Estimates, from a fitted model

# ML-estimated compression modulus [GPa]; ML-estimated Debye temperature [K]
Tl3ClO5, 63, 190
Mg4SiGe3, 56, 370
intermetallic ScSn3, 61, 210
iron molybdenum tungsten oxide (Fe2Mo0.95W0.05O4), 147, 400
SbP2, 38.8, 280
SrTi4(AsO4)6, 63, 460
YbCa2Bi2, 38.7, 180
iridium chromium oxide (Ir0.63Cr0.37O2), 281, 490